Sn$_2$RhLa$_3$ (space group Pnma) / ML-HSE06 hybrid DFT / estimated band gap 0.00 eV
Ti$_{0.83}$Al$_{0.13}$Zr$_{0.04}$O$_{1.935}$ glass / ML-r²SCAN with HSE06's shift (remark: a learned potential made the glass; this method failed a lab check) / estimated Tauc-plot optical bandgap 4.04 eV